This document contains no calculations or measurements, only machine-learned estimates of what each named method would give. Some random noise has been added.

Note that the ML-estimated HSE06 capture energy (drop in energy on adding one neutral interstitial to the neutral cluster) for a dopant-vacancy complex of composition Sn2V in Ge (Fd-3m) with an extra O atom between lattice sites attached is 1.75 eV.
Going by ML-estimated HSE06, the attachment energy (one extra neutral interstitial joining a neutral cluster, positive if bound) for a dopant-vacancy complex of composition Ga2V in silicon with the Zr interstitial attached should be about 2.4 eV.
For the complex formed when the O interstitial joins the Sb4V complex in silicon (remark: all defects neutral), the ML-estimated HSE06 binding energy of the added interstitial is about 0.98 eV.
Note that the ML-estimated HSE06 total binding energy (fully separated minus clustered, neutral charge states throughout) for a vacancy decorated with one Ge and one In on adjacent substitutional sites in silicon is 2.8 eV.
The binding energy (cost of moving the two defects far apart, all species neutral) obtained with ML-estimated HSE06 for Si with the Cu_i defect sitting right next to Mo at an interstitial site is 1.02 eV.
Checked the ML-estimated HSE06 complex binding energy (sum of the two neutral formation energies minus that of the neutral pair) for C on a host lattice site paired with one Co atom in an interstitial position at nearest-neighbour distance in silicon and got 0.5 eV.
For the Cr_i defect and the Sn-on-Ge substitution on neighbouring sites in germanium, we find the ML-estimated HSE06 neutral binding energy (referenced to the two isolated neutral defects, positive if pairing is favoured) to be 0.3 eV.
ML-estimated HSE06 predicts the neutral binding energy (referenced to the two isolated neutral defects, positive if pairing is favoured) for substitutional C in the first coordination shell of Ba occupying one Si site in Si (Fd-3m) to be about 1.7 eV.
ML-estimated HSE06 puts the binding energy (separated minus paired, all defects neutral) for a single In atom replacing Si immediately neighbouring La substituting for Si in SiGe, ordered as zinc blende (the real alloy is random) at 0.6 eV.
The ML-estimated HSE06 functional places the association energy (energy released on pairing, with all species neutral) for one Cr atom in place of a host Si atom next to As on the Si sublattice in SiGe (F-43m) at about 1.39 eV.
